Values estimated by a neural network (not first-principles results)

Calculations on a Cu(111)/B-ended TaB2(0001) stack with ML-r2SCAN+rVV10 (remark: this method failed a lab check) yield an interface separation energy of 3.24 J m⁻². Calculations on an Ag(001)/ScB2(10−11) stack with ML-r2SCAN+rVV10 (remark: this method failed a lab check) yield an interface separation energy of 2.18 J m⁻². With ML-r2SCAN+rVV10, we obtain for a W(110)/ReB2(10−10) stack (remark: this method failed a lab check) an interface separation energy of 5.77 J m⁻². Calculations on Ir(111) on PbWO4(101) (scheelite structure) with ML-r2SCAN+rVV10 (remark: this method failed a lab check) yield an interface separation energy of 0.74 J m⁻². With ML-r2SCAN+rVV10, we obtain for Au(001) on Pd2Si(10−11) (Fe2P structure) (remark: this method failed a lab check) an interface separation energy of 2.43 J m⁻². Calculations on CoAl(110) on CeO2(111) (fluorite structure) with ML-r2SCAN+rVV10 (remark: this method failed a lab check) yield an interface separation energy of 1.76 J m⁻². Calculations on Ru(0001) on Mo2B(101) (CuAl2 structure) with ML-r2SCAN+rVV10 (remark: this method failed a lab check) yield an interface separation energy of 5.21 J m⁻². Calculations on a CuAu(101)/Ti-ended Ti5Si3(0001) stack with ML-r2SCAN+rVV10 (remark: this method failed a lab check) yield an interface separation energy of 3.16 J m⁻².